# Values estimated by a neural network for possibly hypothetical materials (not calculations)

## Er4GeO3 [Cmmm]
ML-r2SCAN+rVV10 results
ΔE_f: -2.7 eV per atom

## melt-quenched amorphous Fe75Ag17P8
ML-r2SCAN+rVV10 results
remark: a learned potential made the glass
E: 112 GPa

## Sr2Ga2O5 [Ima2]
ML-DFT-HSE06 results
remark: without LO-TO splitting
maximum zone-center phonon frequency (no LO-TO splitting): 754 cm⁻¹

## Sr2MgN2 [P2_1/m]
ML-r2SCAN+rVV10 results
bulk modulus B_0: 67 GPa

## CrMoO6 [P2_1/m]
ML-r2SCAN+U results
hole effective mass m_h*: 3 m_e

## CPN3 [C2]
ML-HSE06 with spin-orbit coupling where it matters, averaged at 300 K, over all directions results
avg. m_h* at the HSE06 level: 1.6 m_e

## amorphous Sb37Si19S44
ML-r2SCAN+rVV10 results
remark: a learned potential made the glass
volumetric mass density: 3.6 g cm⁻³

## Na3Sc2PuS6 [C2/m], (20-1) surface
ML-DFT-r2SCAN results
surface energy: 0.5 J/m²

## magnesium orthostannate [P-3m1], niobium substitutional on tin, under the most favorable growth conditions for the defect
ML-r2SCAN with HSE06 band edges results
remark: further charges may be stable
defect formation enthalpy with the Fermi energy at midgap: 0.0 eV

## ZnBeSe2 [I-42d], vanadium substitutional on zinc
ML-r2SCAN with HSE06 band edges results
remark: further charges may be stable
transition level ε(1+/0) measured from the VBM: 1.4 eV

## Sc3OsCu2 [P-3m1], (10-12) slab
ML-DFT-r2SCAN results
work function: 3.7 eV

## SrGeN2 [I-42d], (100) slab, from the bulk band edges
ML-DFT-r2SCAN results
VBM depth below vacuum: 4.9 eV